Surrogate-model predictions

Formula & Method & Remark & Work of separation [J/m²] \\
\hline
Im$\bar{3}$m K (110) grown on Cmc2$_1$ Si$_2$N$_2$O (110) & estimated r²SCAN+rVV10 & this method failed a lab check: work of separation & 1.06 \\
P6$_3$/mmc Re (0001) grown on P$\bar{4}$m2 AlInAs$_2$ (100) [zincblende (110)] & estimated r²SCAN+rVV10 & this method failed a lab check: work of separation & 2.49 \\